- GaF3(01-12)/BaSrTi2O6(100) [perovskite (110)] interface: ML-r²SCAN+rVV10 with HSE06 band edges ΔE_c (film relative to the substrate) 1.18 eV
- Lu2Si2O7(110)/hexagonal MoTe2(0001) interface: ML-r²SCAN+rVV10 with HSE06 band edges ΔE_c (film relative to the substrate) 2.61 eV
- SrCuAs(10-10)/ZnGeP2(110) interface: ML-r²SCAN+rVV10 with HSE06 band edges ΔE_c (film relative to the substrate) -0.38 eV
- GaP(110)/TiS3(001) interface: ML-r²SCAN+rVV10 with HSE06 band edges ΔE_c (film relative to the substrate) 1.29 eV
- TlBiS2(10-14)/Ag2SiO3(001) interface: ML-r²SCAN+rVV10 with HSE06 band edges ΔE_c (film relative to the substrate) -0.52 eV
- In4Sn3O12(001)/Bi2OS2(001) interface: ML-r²SCAN+rVV10 with HSE06 band edges ΔE_c (film relative to the substrate) -0.48 eV
- ZnTe(110)/PbZrO3(001) interface: ML-r²SCAN+rVV10 with HSE06 band edges ΔE_c (film relative to the substrate) 0.10 eV
- NaF(100)/MgBr2(0001) interface: ML-r²SCAN+rVV10 with HSE06 band edges ΔE_c (film relative to the substrate) 2.82 eV
- I41/amd CaCrO4(101) on Cc Cu2GeSe3(010): ML-r²SCAN+rVV10 with HSE06 band edges ΔE_c (film relative to the substrate) 0.17 eV
- Pnma GeS(100) on P4/nmm SnO(001): ML-r²SCAN+rVV10 with HSE06 band edges ΔE_c (film relative to the substrate) 0.95 eV
- ScNiBi(110)/SnO2(100) interface: ML-r²SCAN+rVV10 with HSE06 band edges ΔE_c (film relative to the substrate) 0.89 eV
- SrBi2O4(100)/Ca3AsN(100) interface: ML-r²SCAN+rVV10 with HSE06 band edges ΔE_c (film relative to the substrate) -1.00 eV